Estimated by a model fitted to DFT

compound; theory; remark; result
film of Rh(111) (Fm-3m) on Cu(100) (Fm-3m); ML-r²SCAN+rVV10; -; work per unit area to separate the interface into two free surfaces 3.99 J m⁻²
film of Ni(111) (Fm-3m) on CaBr2(110) (Pnnm); ML-r²SCAN+rVV10; this method failed a lab check: work of separation; work per unit area to separate the interface into two free surfaces 0.55 J m⁻²
film of NiSi2(111) (Fm-3m) on LiZnN(100) (F-43m); ML-r²SCAN+rVV10; this method failed a lab check: work of separation; work per unit area to separate the interface into two free surfaces 1.15 J m⁻²
Pnma NiGe(001) on P4/mmm FePt(001); ML-r²SCAN+rVV10; -; work per unit area to separate the interface into two free surfaces 3.27 J m⁻²
film of Ca4As2O(001) (I4/mmm) on Hg3S2Cl2(100) (I213); ML-r²SCAN+rVV10; -; work per unit area to separate the interface into two free surfaces 1.36 J m⁻²
film of NbGe2(10-11) (P6222) on Ti2O3(01-12) (R-3c); ML-r²SCAN+rVV10; -; work per unit area to separate the interface into two free surfaces 1.73 J m⁻²
film of BaMoO3(110) (Pm-3m) on TaC(100) (Fm-3m); ML-r²SCAN+rVV10; -; work per unit area to separate the interface into two free surfaces 1.16 J m⁻²
film of FeCo(110) (Pm-3m) on Bi2Te3(0001) (R-3m); ML-r²SCAN+rVV10; this method failed a lab check: work of separation; work per unit area to separate the interface into two free surfaces 1.28 J m⁻²
Y(0001) on LaAlO3(10−14) (rhombohedral perovskite structure); ML-r²SCAN+rVV10; this method failed a lab check: a work of adhesion's change between two substrates; reversible work per unit area to separate the interface into two free surfaces 2.05 J m⁻²
film of CdS(110) (F-43m) on LiZnN(110) (F-43m); ML-r²SCAN+rVV10; -; work per unit area to separate the interface into two free surfaces 0.93 J m⁻²
film of NaBr(110) (Fm-3m) on Sc2Te3(001) (Fddd); ML-r²SCAN+rVV10; -; work per unit area to separate the interface into two free surfaces 0.76 J m⁻²
film of Nb6C5(021) (C2/m) on MoS2(0001) (R3m); ML-r²SCAN+rVV10; this method failed a lab check: work of separation; work per unit area to separate the interface into two free surfaces 1.06 J m⁻²